Rough figures, taken from calculations and perturbed at random.

Turning to the BaSrTi2O6(110) (I4mm) [perovskite (100)]/TlBiS2(01-12) (R-3m) interface, the approximate r2SCAN+rVV10 work of separation amounts to about 0.58 J/m².
Within the approximate HSE06 with spin–orbit coupling approximation, the hole barrier from the first layer into the second for Mg0.3125Zn0.6875O/ZnO on ZnO(10−10) (remark: this method failed a lab check: barrier for holes) takes the value about -0.19 eV.
Method: approximate r2SCAN with HSE06 band edges; property: electron barrier; structure: LaCu2 in contact with Si(111) (remark: this method failed its lab check); value: about 0.3 eV.
The approximate LDA (VASP, on a learned potential's structure) prediction for the segregation energy per defect of a 2-fold supercell of the copper Σ3(112) grain boundary containing an open-site vacancy is about -0.37 eV.
The binding energy (positive if they attract) (between neutral defects) obtained with approximate HSE06 for a complex of a lithium interstitial and a substitutional indium atom in Ge is about 1.30 eV.
The approximate r2SCAN+rVV10 with HSE06 band edges number for the conduction offset (film less substrate) of YCuS2(100) (Pnma) covered by Sb2S3(101) (Pnma) is -0.53 eV.
Approximate r2SCAN | the S-on-As or S-on-P substitutional defect at the interface of In0.5Al0.5As on (001) InP (sheet concentration of 0.72×10¹⁴ atoms/cm²) | segregation energy (from the interior of In0.5Al0.5As) | -0.09 eV
Property: metastable transition level below conduction band (+1/0); system: a complex of a hydrogen interstitial and an indium atom occupying a zinc lattice site in ZnSe; approximate HSE06 value: 1.91 eV.
For antimony incorporated in the film on the silicon site surrounded by 7 titanium and 1 silicon atoms (site 5) in sample 9 of silicon contacted with amorphous Ti0.50Si0.50, we find the approximate r2SCAN (VASP, relaxed) shift of the electron barrier to be about 0.0 eV.
Q: What is the approximate HSE06 migration barrier (along [0 0 1]) for Co_i migration in zircon-type HfSiO4 (I41/amd, #141, q=0, unpaired electrons: 1)? A: about 0.66 eV.
[approximate r2SCAN+rVV10] The work of separation for Cmcm V2B3(010) on Pnma NiSi(111) is 4.4 J/m².
